ML estimates (not calculations):

crystal  symmetry  case  functional  remark  result
hexagonal Mn₃Rh₄Zn  P6̄m2, no. 187  -  ML-DFT (PBEsol)  -  bulk modulus 209 GPa
tetragonal K₂RaGe₂  I4/mmm, no. 139  -  ML-r2SCAN+rVV10  -  formation energy -0.3 eV/atom
SrMgIn  P-62m  -  ML-r2SCAN meta-GGA  -  resistivity at 300 K 42 μΩ cm
Sc5As2  Cmcm  neutral As vacancy, As-rich  ML-r2SCAN meta-GGA  -  formation energy 4.5 eV
tetragonal GdZnAsO(112) surface  P4/nmm, no. 129  from the bulk band edges  ML-r2SCAN meta-GGA  -  ionization potential 4.1 eV
amorphous Si₀.₆₉Al₀.₁₃Zr₀.₁₂B₀.₀₆O₁.₇₆₆N₀.₀₉₃  -  -  ML-r2SCAN+rVV10  a learned potential made the glass  Young's modulus 75 GPa
rhombohedral Sn₂TaAsP₆O₂₄  R3, no. 146  -  ML-G0W0 with spin-orbit coupling  -  predicted band gap 5.9 eV
cubic AuP₂  Pa3̄, no. 205  -  ML-r2SCAN meta-GGA  -  predicted band gap 0.0 eV
K2Ni2Sn2O7  P-31m  (20-21) surface  ML-r2SCAN meta-GGA  -  surface energy 0.8 J/m2
monoclinic Ag₂Bi₂TeSe₃  C2, no. 5  ruthenium on the bismuth site  ML-HSE06 hybrid DFT  further charges may be stable  transition level above valence band (0/-1) 0.3 eV
NpTi2O6  C2/m  -  ML-r2SCAN+U  without LO-TO splitting  highest zone-center phonon 752 cm-1
orthorhombic Cu₃Ge(010) surface  Cmcm, no. 63  -  an ML model of the study of adsorption in HSE06 (starting from r2SCAN's structures)  -  adsorption energy of N by HSE06 1.5 eV
tetragonal Hf₃C₃N₆Cl₄F₂  P4/mmm, no. 123  -  ML-r2SCAN meta-GGA  -  static dielectric constant 9
VNi₂Ga/3C-SiC(001) contact  -  -  ML-r2SCAN with HSE06 band edges  this method failed a lab check  electron barrier 0.5 eV
triclinic C₈H₂₈Br₈N₄O₂Sn  P1̄, no. 2  -  ML-r2SCAN+rVV10  -  hole mass 7 m_e
a-Ti₀.₉Tb₀.₁O₁.₉₅/single-layer MoTe₂ heterojunction  -  -  ML-r2SCAN with hybrid band edges  a learned potential made the glass; this method failed a lab check; 4f levels left out  electron barrier 0.0 eV